Compound	Symmetry	Case	Theory	Remark	Result
(110)-oriented Ba3Zn2Si2N6 surface	#15	from the bulk band edges	ML-HSE06 hybrid DFT	-	ionization potential 2.57 eV
La0.5Bi0.5Al0.25Sc0.75O3–AgTaO3 heterointerface grown on BaTi0.75Ge0.25O3(001)	-	-	an ML model of a dielectric-dependent hybrid + spin-orbit coupling	this method failed a lab check	electron barrier from the first layer into the second -0.66 eV